Compound	Space group	System	Theory	Remark	Result
Cs4 K1 O12 Pu3	Im3̄m	-	ML-r²SCAN+U	-	hole eff. mass 4.1 m_e
TaNb2Rh3	P4/mmm	(111) surface	an ML model of the study of adsorption in HSE06+D4 (starting from r²SCAN's structures)	-	E_ads(H) from HSE06+D4 -1.10 eV
Si0.5Ge0.5/Ge0.90625Sn0.09375 on Si0.9375Sn0.0625(001)	-	-	ML-HSE06 with spin–orbit coupling	this method failed a lab check	VBO (Si₀.₅Ge₀.₅ − Ge₀.₉₀₆₂₅Sn₀.₀₉₃₇₅) -0.74 eV
Fe	Im3̄m	dilute La dopant	ML-r2SCAN	-	ΔH_sol (elemental solute reference) 3.83 eV
In3 Pd2 Y1	Cmcm	(111) face	ML-r2SCAN	-	E_surf 1.02 J m⁻²
Mg2RuSi	R3m	-	ML-r²SCAN+rVV10	-	intraband plasma frequency 5.56 eV
Al₂O₃ with a BiPb overlayer	-	-	ML-r2SCAN	a learned potential made the glass; this method failed a lab check	metal gate effective work function 4.18 eV
LiLa6NiPtRh	Cm	-	ML-r2SCAN	-	elastic shear modulus 12.2 GPa
La2IrSn4	Amm2	-	ML-r2SCAN	-	intraband plasma frequency 3.34 eV
Ni(111) on YSi(010) (CrB structure)	-	-	ML-r²SCAN+rVV10	this method failed a lab check	ideal work of separation 3.00 J m⁻²
HfO₂ with an Au₃Cd overlayer	-	-	ML-r2SCAN	a learned potential made the glass	W_sep (unrelaxed) 0.77 J m⁻²
CaAu₅ on top of diamond(110)	-	-	ML-r2SCAN	-	interfacial energy γ 4.36 J m⁻²
Al3Sn4	Immm	-	ML-r2SCAN	-	ΔEf 0.22 eV/atom
AlAs₀.₆₂₅Sb₀.₃₇₅/GaAs₀.₅Sb₀.₅ heterojunction grown on In₀.₅₆₂₅Al₀.₄₃₇₅P(110)	-	-	ML-HSE06 with spin–orbit coupling	this method failed a lab check	CBO (GaAs₀.₅Sb₀.₅ − AlAs₀.₆₂₅Sb₀.₃₇₅) 0.16 eV
In2 Mg1 Se4	I4̄	-	ML-r²SCAN and r²SCAN+rVV10	-	static dielectric constant ε0 9.0
B2 Ge1 Mn3 Pt9	Cmcm	-	ML-r2SCAN	-	intraband plasma frequency 3.26 eV